Task: estimate the ML-r2SCAN result for Ga3RhCa [Cmmm].
Answer: plasma frequency 4.35 eV

Q: What does ML-r2SCAN give for Sn2Ba6As [C2/c]?
A: The plasma frequency is 0.69 eV.